# Learned estimates of DFT results for known or invented materials

We ran ML-r²SCAN on La8PdMg2 (C2/m) and found that its shear modulus is 13.7 GPa.

When CuAu(101) on MgTiO3(0001) (ilmenite structure) is calculated with ML-r2SCAN+rVV10 (remark: this method failed a lab check), the work of separation is 0.80 J/m².

When (MoF2)(C2O4) (P-1, No. 2) is calculated with ML-HSE06, the predicted band gap is 2.52 eV.

We ran ML-HSE06 on LiAg7Sn4Ge4S16 (Pmn21) and found that its electronic permittivity is 6.94.